Estimates for ideal, clean interfaces

| formula | method | remark | work of separation [J/m²] |
|---|---|---|---|
| SrTiO3(100) covered by RuAs2(010) | ML-estimated r2SCAN+rVV10 | - | 0.55 |
| Rh(110) covered by Zr2InN(0001) | ML-estimated r2SCAN+rVV10 | - | 5.44 |
| SrMg2N2(0001) covered by In(101) | ML-estimated r2SCAN+rVV10 | this method failed a lab check: work of separation | 0.88 |
| LaCu2(10-11) covered by NbPd3(101) | ML-estimated r2SCAN+rVV10 | - | 3.1 |
| Ba5Sb4(201) covered by YAg(111) | ML-estimated r2SCAN+rVV10 | this method failed a lab check: work of separation | 1.46 |
| YNiSb(110) covered by LuMg(110) | ML-estimated r2SCAN+rVV10 | this method failed a lab check: work of separation | 2.25 |
| CuPd(110)/SnO2-terminated cubic perovskite-structured BaSnO3(001) stack | ML-estimated r2SCAN+rVV10 | this method failed a lab check: a work of adhesion's change between two substrates | 1.82 |
| NaI(110) covered by Ta5N6(0001) | ML-estimated r2SCAN+rVV10 | this method failed a lab check: work of separation | 0.95 |